Estimated by a model fitted to DFT

formula & space group & system & functional & result \\
\hline
monoclinic HfO2 & P21/c & Fe on Hf's site next to Si on Hf's site & ML-predicted HSE & E_bind for Fe_Hf^{0} + Si_Hf^{0} → (Fe_Hf–Si_Hf)^{0} (positive means attraction) 0.38 eV \\
4H-SiC & P63mc & complex of arsenic replacing carbon and a hydrogen interstitial defect (As_C–H_i) & ML-predicted HSE & E_bind for Fermi energy at the conduction band edge (positive means attraction) 0.77 eV \\